{"compound": "VNaN2 (105) surface", "space_group": "I-42d, tetragonal", "method": "ML-DFT-r2SCAN", "γ_surf [J/m^2]": 1.65}
{"compound": "Pt2Zn2Sr3S", "space_group": "Immm, orthorhombic", "method": "ML-DFT-r2SCAN", "ħω_p [eV]": 3.22}
{"compound": "Rh2MgSc", "space_group": "Fm-3m, cubic", "method": "ML-DFT-r2SCAN", "predicted band gap E_g [eV]": 0.00}
{"compound": "crystalline Zr3NbN4 on amorphous ZrO2 with 2 O/nm² between them", "method": "ML-DFT-r2SCAN", "remark": "a learned potential made the glass", "rigid work of separation [J/m^2]": 4.41}
{"compound": "bilayer GeO", "method": "ML-r²SCAN+rVV10", "remark": "this method failed a lab check", "work of separation [J/m^2]": 0.439}
{"compound": "monolayer PdSe2 on VSe2", "method": "ML-r²SCAN+rVV10", "unrelaxed W_sep [J/m^2]": 0.29}
{"compound": "Al0.5625Ga0.4375Sb/In0.5625Al0.4375As heterojunction (substrate: GaSb(110))", "method": "ML-HSE06 with spin–orbit coupling", "remark": "this method failed a lab check", "CBM of In0.5625Al0.4375As relative to Al0.5625Ga0.4375Sb [eV]": -0.97}
{"compound": "K5AuP2", "space_group": "P63/mmc", "system": "Ca on Au's site", "method": "ML-r²SCAN+rVV10 with HSE06 band edges", "remark": "further charges may be stable", "E(0/+) - E_VBM [eV]": 0.97}
{"compound": "Ga2Pt3Sb", "space_group": "Cmcm, orthorhombic", "method": "ML-DFT-r2SCAN", "predicted band gap E_g [eV]": 0.00}
{"compound": "GaN channel with an amorphous Ga0.9La0.1O1.09N0.27 dielectric", "method": "ML-r²SCAN with hybrid band edges", "remark": "a learned potential made the glass; this method failed a lab check", "ΔE_c (Ga0.9La0.1O1.09N0.27 relative to GaN) [eV]": 0.43}
{"compound": "GaMg2SbN4", "space_group": "Pmn2_1, orthorhombic", "system": "scandium atom occupying a magnesium lattice site (ScMg)", "method": "ML-r²SCAN with HSE06 band edges", "remark": "further charges may be stable", "E(−/0) - E_VBM [eV]": 2.85}
{"compound": "Si0.94Sc0.06OxNy glass (N/(N+O) = 0.33)", "method": "ML-DFT-r2SCAN", "remark": "a learned potential made the glass", "predicted band gap (tail states included) [eV]": 3.27}
{"compound": "Nb6Zr4Hf2C6N3 (110) surface", "space_group": "Pmm2, orthorhombic", "method": "ML-DFT-r2SCAN", "workfunction [eV]": 3.51}
{"compound": "disodium sulfide", "space_group": "Fm-3m, cubic", "system": "vacant sodium site (VNa)", "method": "ML-r²SCAN with HSE06 band edges", "remark": "further charges may be stable", "E(−/0) - E_VBM [eV]": 1.27}
{"compound": "Mn2CoTi4", "space_group": "I4/mcm, tetragonal", "method": "ML-DFT-r2SCAN", "remark": "without LO-TO splitting", "maximum zone-center phonon frequency (no LO-TO splitting) [cm-1]": 326}
{"compound": "Mo2WTe4Se2 (10-12) surface", "space_group": "P-6m2, hexagonal", "method": "ML-r²SCAN+rVV10", "ionization potential (IP) [eV]": 4.81}
{"compound": "Pt2Sn3/ZnO(0001)", "method": "ML-r²SCAN with HSE06 band edges", "remark": "this method failed a lab check", "Schottky barrier Φ_n [eV]": -0.19}
{"compound": "bilayer FeS", "method": "ML-r²SCAN+rVV10", "remark": "this method failed a lab check", "work of separation [J/m^2]": 0.329}
{"compound": "MnCrTa4", "space_group": "P4/mmm, tetragonal", "method": "ML-DFT-r2SCAN", "ħω_p [eV]": 5.55}
{"compound": "PtSiO3", "space_group": "P21/c", "method": "ML-r²SCAN+U", "remark": "without LO-TO splitting", "maximum zone-center phonon frequency (no LO-TO splitting) [cm-1]": 1076}
{"compound": "Ti2GaSi", "space_group": "I41md", "system": "(100) surface", "method": "ML-DFT-r2SCAN", "γ_surf [J/m^2]": 1.83}
{"compound": "K3SiTe3As3", "space_group": "P1, triclinic", "method": "ML-DD-r²SCANH with spin-orbit coupling", "predicted band gap E_g [eV]": 2.25}
{"compound": "Fm-3m NaF(100) on P42/mnm TiO2(101)", "method": "ML-r²SCAN+rVV10 with HSE06 band edges", "VBM of NaF relative to TiO2 [eV]": -2.75}
{"compound": "β-Al0.75Ga1.25O3/β-In0.25Ga1.75O3 heterojunction (substrate: β-In0.25Ga1.75O3(−201))", "method": "an ML model of a dielectric-dependent hybrid with spin–orbit coupling", "remark": "this method failed a lab check", "VBM of β-Al0.75Ga1.25O3 relative to β-In0.25Ga1.75O3 [eV]": -0.14}